ML estimates for possibly hypothetical materials

Nb3V3Pt2 (space group Pmm2) was studied in ML-DFT-r2SCAN, where its ΔEf equals -0.44 eV per atom. Within ML-r2SCAN+rVV10 with HSE06 band edges, monolayer WSi2N4 on Pt(100) (remark: this method failed a lab check) is found to have an electron Schottky barrier of 1.91 eV. RbCaIBr2 (space group P4mm) was studied in ML-r2SCAN+rVV10, where its CBM effective mass equals 0.41 m_e. Within ML-DFT-r2SCAN, Cr1 Ga1 Mo1 Sn1 (space group #139) is found to have a ΔEf of 0.11 eV per atom. Within ML-DFT-r2SCAN, Ga1 In1 Mg1 S4 (space group #82) is found to have an ε(0) of 7.9. yttrium niobate (space group #13) (evaluated at temperature T = 300 K) was studied in ML-DFT-r2SCAN, where its kL (no isotope scattering) equals 6.5 W/mK. Within ML-r2SCAN+rVV10, without spin-orbit coupling, over all directions, Hf3 O16 Zn8 Zr1 (space group #148) is found to have a CBM effective mass of 0.37 m_e. Within ML-r2SCAN+D4, the (100) Bi2 Se1 Te2 surface (space group #12) is found to have an E_vac − E_VBM of 5.28 eV. Within ML-r2SCAN+D3, non-crystalline GaGeSeS (atomic ratio Ga:Ge:Se:S = 12:8:11:69) (remark: a learned potential made the glass) is found to have a formation energy per atom of -0.19 eV per atom. Within ML-DFT-r2SCAN, the (10-1) surface of Al4CuTc2Ag (space group Cm) is found to have a work function φ of 4.41 eV. Within ML-DFT-HSE06, the (012) surface of NaLiTi3O7 (space group Fmmm) (from the bulk band edges) is found to have an E_vac − E_VBM of 7.69 eV. a film of hexagonal cobalt(0001) on MgPdF6(0001) was studied in ML-r2SCAN+rVV10 with HSE06 band edges (remark: this method failed a lab check), where its electron Schottky barrier equals 0.91 eV. K2 O39 Si16 Ti1 Zn4 (space group #5) was studied in ML-r2SCANh, where its ε∞ equals 2.42. Within ML-DFT-r2SCAN, a neutral N vacancy in SrNiBN (space group P4/nmm) (N-rich) is found to have a defect formation enthalpy ΔHf of 3.14 eV. amorphous Ta50Si25La25 oxynitride with 40% N was studied in an ML model of a learned potential, where its density equals 6.09 g/cm3. Ge3 Pb1 Se4 (space group #31) was studied in ML-r2SCAN and r2SCAN+rVV10, where its ε(0) equals 44.1. Within ML-DFT-r2SCAN, the a-SiO2/a-HfO2 heterostructure with a ternary oxide interlayer of 75 cation% C and 25 cation% Ta (remark: a learned potential made the glass; this method failed a lab check; the HfO2 is largely crystalline) is found to have a gate threshold voltage shift of -0.512 V. C12H15N5O5 (space group P-1) was studied in ML-DFT-r2SCAN, where its ε(0) equals 4.36. V_Au migration in Au4 Ni1 Pd3 (space group #139) (path: the easiest) was studied in ML-r2SCAN on a learned potential's paths, where its barrier height for migration equals 0.83 eV. Within ML-r2SCAN+rVV10, amorphous W85Sr15 oxynitride with 35% N (remark: a learned potential made the glass) is found to have an elastic modulus (E) of 72 GPa. non-crystalline FeCuBP (atomic ratio Fe:Cu:B:P = 21:18:15:46) was studied in ML-DFT-r2SCAN (remark: a learned potential made the glass), where its formation energy per atom equals 0.00 eV per atom. The (110) surface of Ca2Ta2O7 (space group Fd-3m) was studied in ML-DFT-r2SCAN, where its E_vac − E_VBM equals 4.97 eV. Within ML-r2SCAN and HSE06, Nd2Ni2O5 (space group Pbam) is found to have an ε(0) of 21.9. Within ML-r2SCAN and HSE06, K4 Mo2 O12 Th1 U1 (space group #139) is found to have an ε(0) of 32.9.